Ta2P has a room-temperature ML-estimated bulk modulus of 202 GPa.
TmFO has a room-temperature ML-estimated bulk modulus of 140 GPa.
Rb0.8Cs0.2Br has a room-temperature ML-estimated bulk modulus of 13.1 GPa.
Mg2As has a room-temperature ML-estimated bulk modulus of 53 GPa.
AlFe3Se4O14 has a room-temperature ML-estimated bulk modulus of 50 GPa.
Ti10Ge3C7 has a room-temperature ML-estimated bulk modulus of 190 GPa.
Ge4Pd has a room-temperature ML-estimated bulk modulus of 93 GPa.